Values estimated by a neural network:

When La0.5Bi0.5Sc0.5In0.5O3/AgNbO3 on PrScO3(001) is calculated with an ML model of a dielectric-dependent hybrid with spin–orbit coupling (remark: this method failed a lab check), the hole barrier from the first layer into the second is -0.1 eV.

We ran an ML model of a dielectric-dependent hybrid with spin–orbit coupling on the junction between BiIn$_{0.5}$Sc$_{0.5}$O$_{3}$ and KTaO$_{3}$ grown on SrSnO$_{3}$(001) (remark: this method failed a lab check) and found that its hole barrier from the first layer into the second is 0.7 eV.

When the junction between YSc$_{0.5}$Al$_{0.5}$O$_{3}$ and KSb$_{0.5}$Nb$_{0.5}$O$_{3}$ grown on NaNbO$_{3}$(001) is calculated with an ML model of a dielectric-dependent hybrid with spin–orbit coupling (remark: this method failed a lab check), the hole barrier from the first layer into the second is 0.3 eV.

When the junction between β-Al$_{0.25}$In$_{0.5}$Ga$_{1.25}$O$_{3}$ and β-Ga$_{0.75}$Al$_{1.25}$O$_{3}$ grown on β-Al$_{1.25}$Ga$_{0.75}$O$_{3}$(010) is calculated with an ML model of a dielectric-dependent hybrid with spin–orbit coupling (remark: this method failed a lab check), the hole barrier from the first layer into the second is 0.3 eV.

When the junction between β-AlGaO$_{3}$ and β-Al$_{0.25}$In$_{0.5}$Ga$_{1.25}$O$_{3}$ grown on β-Al$_{0.75}$Ga$_{1.25}$O$_{3}$(010) is calculated with an ML model of a dielectric-dependent hybrid with spin–orbit coupling (remark: this method failed a lab check), the hole barrier from the first layer into the second is -0.2 eV.

We ran an ML model of a dielectric-dependent hybrid with spin–orbit coupling on the junction between β-AlGaO$_{3}$ and β-In$_{0.25}$Al$_{0.75}$GaO$_{3}$ grown on β-Al$_{0.5}$Ga$_{1.5}$O$_{3}$(010) (remark: this method failed a lab check) and found that its hole barrier from the first layer into the second is 0.0 eV.

When the junction between NaTaO$_{3}$ and Pb$_{0.5}$Sr$_{0.5}$TiO$_{3}$ grown on SrTiO$_{3}$(001) is calculated with an ML model of a dielectric-dependent hybrid with spin–orbit coupling (remark: this method failed a lab check), the hole barrier from the first layer into the second is -1.4 eV.

We ran an ML model of a dielectric-dependent hybrid with spin–orbit coupling on the junction between β-Al$_{0.5}$In$_{0.25}$Ga$_{1.25}$O$_{3}$ and β-Al$_{1.5}$In$_{0.25}$Ga$_{0.25}$O$_{3}$ grown on β-Al$_{0.25}$Ga$_{1.75}$O$_{3}$(001) (remark: this method failed a lab check) and found that its hole barrier from the first layer into the second is 0.4 eV.